Estimated by a model fitted to DFT

* AlInAs₂ (100) [zincblende (110)] on a LaCuOSe (102) substrate: ML-predicted r2SCAN+rVV10 work of separation 0.98 J/m^2
* NiF₂ (100) on a SrMg₂N₂ (0001) substrate: ML-predicted r2SCAN+rVV10 work of separation 1.02 J/m^2
* WSi₂ (110) on a Na₂O (111) substrate: ML-predicted r2SCAN+rVV10 (remark: this method failed a lab check: work of separation) work of separation 0.58 J/m^2
* Ta₂C (10-10) on a K₂PtCl₆ (100) substrate: ML-predicted r2SCAN+rVV10 (remark: this method failed a lab check: work of separation) work of separation 2.39 J/m^2
* RuAl (110) on a CrN (100) substrate: ML-predicted r2SCAN+rVV10 (remark: this method failed a lab check: work of separation) work of separation 2.66 J/m^2
* TbHg (100) on a BeSe (100) substrate: ML-predicted r2SCAN+rVV10 (remark: this method failed a lab check: work of separation) work of separation 2.33 J/m^2
* NbSe₂ (0001) on a MgTiO₃ (0001) substrate: ML-predicted r2SCAN+rVV10 (remark: this method failed a lab check: work of separation) work of separation 0.53 J/m^2
* Ti₆O (10-10) on a TiSi (210) substrate: ML-predicted r2SCAN+rVV10 work of separation 3.62 J/m^2
* Fe₃C (010) on a SrMg₂As₂ (10-11) substrate: ML-predicted r2SCAN+rVV10 (remark: this method failed a lab check: work of separation) work of separation 1.3 J/m^2
* Ni₃Si (110) on a NaH (100) substrate: ML-predicted r2SCAN+rVV10 (remark: this method failed a lab check: work of separation) work of separation 2.12 J/m^2
* Pb(001) on ZrN(110) (rock salt structure): ML-predicted r2SCAN+rVV10 (remark: this method has passed no lab check, and failed one on pairs that react) work of separation 1.77 J/m^2
* Fd-3m PrMg2(111) on I-42d CuAlTe2(103): ML-predicted r2SCAN+rVV10 (remark: this method failed a lab check: work of separation) work of separation 1.81 J/m^2
* NdRhO₃ (001) on a GdScO₃ (001) substrate: ML-predicted r2SCAN+rVV10 work of separation 3.36 J/m^2
* RhSi (110) on a Nb₄O₅ (100) substrate: ML-predicted r2SCAN+rVV10 work of separation 3.77 J/m^2
* YB₂ (10-10) on a Cu₂GeTe₃ (121) substrate: ML-predicted r2SCAN+rVV10 work of separation 2.45 J/m^2
* Cmcm ZrGe2(010) on P63/mmc Re(10-10): ML-predicted r2SCAN+rVV10 work of separation 4.36 J/m^2
* LaCuOSe (101) on a rhombohedral Al₂O₃ (0001) substrate: ML-predicted r2SCAN+rVV10 work of separation 1.43 J/m^2
* YbPd (111) on a Ti₃Al (0001) substrate: ML-predicted r2SCAN+rVV10 work of separation 3.22 J/m^2
* W-terminated W₂B (001)–Nb (110) interface: ML-predicted r2SCAN+rVV10 (remark: this method has passed no lab check, and failed one on pairs that react) work of separation 5.7 J/m^2
* Mo (111) on a WSe₂ (0001) substrate: ML-predicted r2SCAN+rVV10 (remark: this method failed a lab check: work of separation) work of separation 1.11 J/m^2
* Pd (100) on a CuInSe₂ (101) substrate: ML-predicted r2SCAN+rVV10 (remark: this method failed a lab check: work of separation) work of separation 2.2 J/m^2
* R-3m CuGaO2(01-12) on Fm-3m PbS(111): ML-predicted r2SCAN+rVV10 work of separation 0.4 J/m^2
* TlCl (100) on a GeS (001) substrate: ML-predicted r2SCAN+rVV10 work of separation 0.24 J/m^2
* Ir (100) on a SrTiO₃ (110) substrate: ML-predicted r2SCAN+rVV10 (remark: this method failed a lab check: work of separation) work of separation 1.66 J/m^2